Predictions of a model fitted to DFT for materials that may not exist (not calculations):

[ML-DFT-HSE06] Sn3P4(100) surface in #215, from the bulk band edges: valence band maximum below the vacuum level = 5.5 eV
[ML-DFT-r2SCAN] ordered Ba0.8Ca0.2O(121) surface in #87, from the bulk band edges: valence band maximum below the vacuum level = 3.3 eV
[ML-DFT-HSE06] Li3SnP7(001) surface in #11, from the bulk band edges: valence band maximum below the vacuum level = 4.5 eV
[ML-DFT-HSE06] Ca3ZnO4 in P-1, (101) surface, from the bulk band edges: valence band maximum below the vacuum level = 5.2 eV
[ML-r2SCAN+U] Cs2MnP2O7(112) surface in #62, from the bulk band edges: valence band maximum below the vacuum level = 5.2 eV
[ML-DFT-r2SCAN] Cs2VO2F3(100) surface in #62, from the bulk band edges: valence band maximum below the vacuum level = 5.8 eV
[ML-r2SCAN+rVV10] LiGaI4(100) surface in #14, from the bulk band edges: valence band maximum below the vacuum level = 6.6 eV
[ML-DFT-HSE06] TiSnGeO6 in P-4m2, (112) surface, from the bulk band edges: valence band maximum below the vacuum level = 8.7 eV
[ML-DFT-r2SCAN] BaAl4O7(001) surface in #2, from the bulk band edges: valence band maximum below the vacuum level = 6.5 eV
[ML-DFT-r2SCAN] delafossite SmCuO2(11-20) surface, from the bulk band edges (remark: 4f levels left out): valence band maximum below the vacuum level = 4.1 eV
[ML-DFT-HSE06] NaBI4 in Pnma, (011) surface, from the bulk band edges: valence band maximum below the vacuum level = 6.7 eV
[ML-DFT-HSE06] Ca3(BO3)P(0001) surface in #194, from the bulk band edges: valence band maximum below the vacuum level = 5.9 eV
[ML-DFT-HSE06] Hf2FeCo2F15(121) surface in #83, from the bulk band edges: valence band maximum below the vacuum level = 8.9 eV
[ML-DFT-HSE06] YTaF8 in P21, (10-1) surface, from the bulk band edges: valence band maximum below the vacuum level = 12.0 eV
[ML-r2SCAN+rVV10] C12H12BClN8Pb in P-1, (010) surface, from the bulk band edges: valence band maximum below the vacuum level = 6.3 eV
[ML-DFT-HSE06] La8Mo3SO24 in P-1, (20-3) surface, from the bulk band edges: valence band maximum below the vacuum level = 7.3 eV
[ML-r2SCAN+U+rVV10] MnO(BiO4) in #85, (001) surface plane, from the bulk band edges: valence band maximum below the vacuum level = 7.9 eV
[ML-DFT-r2SCAN] SrCu3Si6Pb2O18(001) surface in #111, from the bulk band edges: valence band maximum below the vacuum level = 4.3 eV
[ML-DFT-r2SCAN] Ca16Mg3Sn2Bi10Au2(31-1) surface in #15, from the bulk band edges: valence band maximum below the vacuum level = 3.5 eV
[ML-DFT-r2SCAN] Cs2AgYF6 in Fm-3m, (100) surface, from the bulk band edges: valence band maximum below the vacuum level = 5.0 eV
[ML-DFT-r2SCAN] Cu3In2AlO6(010) surface in #12, from the bulk band edges: valence band maximum below the vacuum level = 4.7 eV
[ML-DFT-r2SCAN] LaTaO4(110) surface in #15, from the bulk band edges: valence band maximum below the vacuum level = 5.2 eV
[ML-DFT-HSE06] Na2UW2O10 in C2/m, (110) surface, from the bulk band edges: valence band maximum below the vacuum level = 8.4 eV
[ML-r2SCAN+rVV10] Nd2SeS2(10-10) surface in #164, from the bulk band edges (remark: 4f levels left out): valence band maximum below the vacuum level = 5.6 eV